# Approximate values from a learned model

crystal	symmetry	method	remark	highest zone-center phonon [cm-1]
Cr3Y4Ac2F36	No. 83	ML-r²SCAN+rVV10	without LO-TO splitting	733
BaCa2Pu2O6F2	No. 63	ML-HSE06	without LO-TO splitting	650
Cu4SrO3	No. 60	ML-r2SCAN	without LO-TO splitting	636
AuGe	No. 70	ML-r2SCAN	without LO-TO splitting	188
Mn3Pa2Hf18As10	No. 5	ML-r2SCAN	without LO-TO splitting	269
WMoSe3S	P3m1	ML-r²SCAN+rVV10	without LO-TO splitting	425
CaMgO2	P63/m	ML-r²SCAN+U	without LO-TO splitting	683
AgIn5Te8	P-42m	ML-r²SCAN+rVV10	without LO-TO splitting	187
TlH2Cl3	C2/c	ML-r²SCAN+rVV10	without LO-TO splitting	2202
ZrTeSe4	C2/m	ML-r²SCAN+rVV10	without LO-TO splitting	245
MnCaS2	No. 156	ML-r2SCAN	without LO-TO splitting	314
Cu2ErYDy2S6	No. 63	ML-PBEsol+U	without LO-TO splitting	332
Co3Th3Si2	No. 160	ML-r2SCAN	without LO-TO splitting	311
Fe8O15H6	No. 1	ML-r²SCAN+U	without LO-TO splitting	3426
C16H14FeN6Ta4	No. 2	ML-r²SCAN+rVV10	without LO-TO splitting	3279
SnAg2SrOS3	No. 1	ML-r²SCAN+rVV10	without LO-TO splitting	588
HfMg4Si4Sn3O20	C2/c	ML-r2SCAN	without LO-TO splitting	1035
Nd3GaO6	Cmc21	ML-r2SCAN	without LO-TO splitting	646
GaGe6B3Au2	C2/m	ML-r2SCAN	without LO-TO splitting	634
Li2VCoBr2F7	Cc	ML-r²SCAN+U	without LO-TO splitting	657
HgP2	No. 160	ML-r²SCAN+rVV10	without LO-TO splitting	514
Mg3La	No. 194	ML-r2SCAN	without LO-TO splitting	242
NpCr2Rb2S6	No. 12	ML-r2SCAN	without LO-TO splitting	336
LiFeW2O8	P2/c	ML-r2SCAN	without LO-TO splitting	927